interface between crystalline Ni<sub>3</sub>W and a-Al<sub>2</sub>O<sub>3</sub> by ML-r²SCAN (remark: a learned potential made the glass; this method failed a lab check) -> gate electrode EWF 4.55 eV
Sr3CdNb2O9 [P-3m1] by ML-r²SCAN -> low-frequency dielectric constant 82
amorphous Y46Si45Sr9 oxide by ML-HSE (remark: a learned potential made the glass) -> predicted band gap E<sub>g</sub> including band-tail states 5.57 eV
CuMgVO4 [Cmcm], Mo on V's site by ML-r2SCAN with HSE06 band edges (remark: further charges may be stable) -> trap level E<sub>t</sub> − E<sub>v</sub> (+/0) 1.72 eV
tetragonal SnCoCu<sub>2</sub>S<sub>4</sub> [I-42m, #121] by ML-GW (G0W0 from r2SCAN) -> predicted VBM–CBM gap 0.81 eV
a-SiO<sub>2</sub>/(Mg,Zr)O<sub>x</sub>/a-HfO<sub>2</sub> (interlayer with Mg:Zr = 50:50 and 3.6×10¹⁴ cations cm⁻²) by ML-r²SCAN (remark: a learned potential made the glass; this method failed a lab check; the HfO2 is largely crystalline) -> shift in threshold voltage -0.186 V
monoclinic ZrSr<sub>2</sub>GeO<sub>6</sub> [P2<sub>1</sub>/c, #14] by ML-r²SCAN -> predicted VBM–CBM gap 4.92 eV
CoSi<sub>2</sub>(110)/1L-Bi<sub>2</sub>Se<sub>3</sub> by ML-r2SCAN+rVV10 with HSE06 band edges (remark: this method failed a lab check) -> n-type Schottky barrier height -0.61 eV
tetragonal InZnSr<sub>4</sub> [P4/mmm, #123], (110) facet by ML-r²SCAN -> surface energy γ 0.49 J/m²
triclinic ScMn<sub>3</sub>O<sub>6</sub> [P-1, #2] by ML-optB86b-vdW -> predicted VBM–CBM gap 0.42 eV
orthorhombic Ni<sub>21</sub>Ga<sub>4</sub>Al<sub>2</sub>Y<sub>9</sub> [Cmcm, #63] by ML-r²SCAN -> plasma energy ħω_p 2.07 eV
monoclinic FeCoLi<sub>4</sub>S<sub>4</sub> [Pc, #7], (010) facet by ML-BEEF-vdW, on RPBE's structures -> adsorption energy ΔE<sub>ads</sub> of OH calculated with the BEEF-vdW functional -0.02 eV